Estimates from a network trained on simulations (not simulated directly).

With ML-r2SCAN with HSE06 band edges, we obtain for a Mg monovacancy in SrMgSi2O6 (space group #15) (at the allowed chemical potentials that minimize its formation energy) (remark: further charges may be stable) a formation energy with the Fermi level at midgap of 1.68 eV. Calculations on bilayer TlSe with ML-r2SCAN+rVV10 (remark: this method failed a lab check) yield a work of separation of 0.350 J/m². Calculations on an InGaO3(0001)/CaCd2P2(0001) junction with ML-r2SCAN+rVV10 with HSE06 band edges yield a hole barrier from InGaO3 into CaCd2P2 of -3.43 eV. Calculations on InZrSeS (space group Pm-3) with ML-DFT-r2SCAN yield a formation energy from the elements of -1.10 eV per atom. Calculations on GeTaF7 (space group #4) with ML-r2SCAN and r2SCAN+rVV10 yield an optical permittivity ε_opt of 2.68. Calculations on a HfTe2 contact to α-In2Se3 monolayer (tetrahedral In down) with ML-r2SCAN+rVV10 with HSE06 band edges (remark: this method failed a lab check) yield a φBn of 0.91 eV. Calculations on the (100) surface plane of C10H8BrMnN3As2 (space group #2) (from the bulk band edges) with ML-DFT-HSE06 yield an ionisation energy of 5.37 eV. With ML-DFT-r2SCAN, we obtain for Ba2MgAg3La4 (space group #115) a plasma frequency of 2.35 eV.